1. Sr6Rh2Pd (P-31m): ML-r²SCAN formation energy with spin-orbit coupling -0.23 eV/atom
2. Gd3P3Se4S6O2 (P-1): ML-r²SCAN+rVV10 formation energy with spin-orbit coupling -1.49 eV/atom
3. Rh3SrLa2Te6 (C2/m): ML-r²SCAN+rVV10 formation energy with spin-orbit coupling -1.13 eV/atom
4. V3MnO7 (Pm): ML-r²SCAN+U formation energy with spin-orbit coupling -2.41 eV/atom
5. K3Na2IO6 (C2/m): ML-r²SCAN formation energy with spin-orbit coupling -1.40 eV/atom
6. Mg4Pt9Au9 (Pm): ML-r²SCAN formation energy with spin-orbit coupling -0.36 eV/atom
7. Ba2ZnPd4Bi3 (P-4m2): ML-r²SCAN+rVV10 formation energy with spin-orbit coupling -0.63 eV/atom
8. LaAu2In2 (P4/nmm): ML-r²SCAN formation energy with spin-orbit coupling -0.69 eV/atom
9. Cu2Pd3O8 (P-1): ML-r²SCAN+U formation energy with spin-orbit coupling -0.54 eV/atom
10. Ba3Ca2Mg7 (R-3m): ML-r²SCAN formation energy with spin-orbit coupling -0.06 eV/atom
11. YNiAgAl5 (Imm2): ML-r²SCAN formation energy with spin-orbit coupling -0.44 eV/atom
12. Pd6Ga5Sn (Immm): ML-r²SCAN formation energy with spin-orbit coupling -0.50 eV/atom
13. LaPtSiC (P4/nmm): ML-r²SCAN formation energy with spin-orbit coupling -0.84 eV/atom
14. Fe2Ru3Pt3 (Pmmm): ML-r²SCAN formation energy with spin-orbit coupling -0.12 eV/atom
15. Y8Ga2Sn (C2/m): ML-r²SCAN formation energy with spin-orbit coupling -0.41 eV/atom
16. Li2Hf2Tl2Co2TcCl18 (C2/c): ML-r²SCAN+rVV10 formation energy with spin-orbit coupling -1.62 eV/atom
17. Ir4GaAl3 (R-3m): ML-r²SCAN formation energy with spin-orbit coupling -0.86 eV/atom
18. HfInNiAl5 (I4mm): ML-r²SCAN formation energy with spin-orbit coupling -0.33 eV/atom
19. Hf4Zn12Cu4Si3Sn (F-43m): ML-r²SCAN formation energy with spin-orbit coupling -0.23 eV/atom
20. BaPt2Cu3 (Cmcm): ML-r²SCAN formation energy with spin-orbit coupling -0.34 eV/atom
21. Ba2Sr2Pd (C2/m): ML-r²SCAN+rVV10 formation energy with spin-orbit coupling -0.27 eV/atom
22. AuSnSi (P21/c): ML-r²SCAN formation energy with spin-orbit coupling -0.04 eV/atom
23. Sn4Se3S (R-3m): ML-r²SCAN+rVV10 formation energy with spin-orbit coupling -0.42 eV/atom
24. HgEuAg2Te2F2 (P4mm): ML-r²SCAN formation energy with spin-orbit coupling -1.48 eV/atom
25. TiNb4Ir5 (P4/mmm): ML-r²SCAN formation energy with spin-orbit coupling -0.65 eV/atom
26. Sr2F4Al3 (Cmmm): ML-r²SCAN formation energy with spin-orbit coupling -2.60 eV/atom
27. Cd4SrF10 (P31m): ML-r²SCAN formation energy with spin-orbit coupling -2.78 eV/atom
28. CsSrVS4 (P21/m): ML-r²SCAN+rVV10 formation energy with spin-orbit coupling -1.63 eV/atom
29. PbMnI4 (P2/m): ML-r²SCAN+U+rVV10 formation energy with spin-orbit coupling -0.71 eV/atom
30. Ca2NiRhZn (Imm2): ML-r²SCAN formation energy with spin-orbit coupling -0.38 eV/atom
31. Sr3Sc6Ir3Pd2N (C2/m): ML-r²SCAN formation energy with spin-orbit coupling -0.84 eV/atom
32. LaMgNi10 (Pmmm): ML-r²SCAN formation energy with spin-orbit coupling -0.12 eV/atom